Neural-network predictions (not calculations).

When Dy on Ge's site in Li2ZnGeTe4 [I-4] (in the growth that favours it most) is calculated with ML-r²SCAN+rVV10 with HSE06 band edges (remark: further charges may be stable), the defect formation energy ΔH$_{D}$,q (q = +1, E$_{F}$ = E$_{V}$) is 2.3 eV. When the Te self-interstitial ($\mathrm{Te_{i}}$) in Cd$_{4}$CaTe$_{5}$ [P$\bar{1}$] (Δμ at the growth limit of lowest defect ΔH$_{f}$) is calculated with ML-r²SCAN+rVV10 with HSE06 band edges (remark: further charges may be stable), the defect formation energy ΔH$_{D}$,q (q = +1, E$_{F}$ = E$_{V}$) is 1.0 eV.